Formula, Theory, Remark, Schottky barrier height for electrons [eV]
SrTl(110) contact to Ge₂Sb₂Te₅(0001), ML-r2SCAN+rVV10 with HSE06 band edges, this method failed a lab check, -0.08
I4/mcm TiSb2(110) on P21/m V2O5(001), ML-r2SCAN+rVV10 with HSE06 band edges, this method failed a lab check, 0.25
Bi(0001) contact to cubic CaSnO₃(100), ML-r2SCAN+rVV10 with HSE06 band edges, this method failed a lab check, 1.06
Tl(101̄0) contact to BaSnO₃(110), ML-r2SCAN+rVV10 with HSE06 band edges, this method failed a lab check, -0.41